These calculated values have been blurred a little, so none is exact

Crystal, Space group, Case, Functional, Remark, (−/0) charge transition level below the CBM [eV]
monoclinic HfO2, P21/c, C on O's site next to interstitial Cu, approximate hybrid DFT (HSE06), a level of C_O–Cu_i may be missing, 2.54